Machine-learning estimates, not calculations

cubic RhSi(111) deposited on rhombohedral CaSnF₆(011̄2) by ML-r2SCAN+rVV10 (remark: this method failed a lab check: work of separation) => work of separation 0.6 J m⁻²
hexagonal ZrNi₃(101̄1) deposited on tetragonal MnF₂(100) by ML-r2SCAN+rVV10 (remark: this method failed a lab check: work of separation) => work of separation 1.9 J m⁻²
Ir(001) on NbSi2(0001) (C40 structure) by ML-r2SCAN+rVV10 (remark: this method has passed no lab check, and failed one on pairs that react) => work of separation 5.4 J m⁻²
orthorhombic CaAg(010) deposited on orthorhombic NaAlF₄(010) by ML-r2SCAN+rVV10 (remark: this method failed a lab check: work of separation) => work of separation 0.4 J m⁻²
cubic TaC(100) deposited on monoclinic Ta₂Te₃(201̄) by ML-r2SCAN+rVV10 => work of separation 0.9 J m⁻²
cubic Nb₃Ge(100) deposited on bcc Li(110) by ML-r2SCAN+rVV10 => work of separation 2.1 J m⁻²
hexagonal Ti₂AlC(0001) deposited on cubic ZrIr₃(100) by ML-r2SCAN+rVV10 => work of separation 6.1 J m⁻²
F-43m ZrCoBi(110) on Pm-3m CsPbBr3(110) by ML-r2SCAN+rVV10 => work of separation 1 J m⁻²
Al(001) on ZrC(001) (rock salt structure) by ML-r2SCAN+rVV10 (remark: this method has passed no lab check, and failed one on pairs that react) => work of separation 2.2 J m⁻²
Fd-3m ScNi2(100) on R-3m HgIn(11-20) by ML-r2SCAN+rVV10 => work of separation 2.6 J m⁻²
Nb(110) in contact with Sn-ended SrSnO₃(010) by ML-r2SCAN+rVV10 (remark: this method failed a lab check: a work of adhesion's change between two substrates) => work of separation 4.1 J m⁻²
rhombohedral CuAlO₂(112̄0) deposited on cubic SrS(100) by ML-r2SCAN+rVV10 => work of separation 0.9 J m⁻²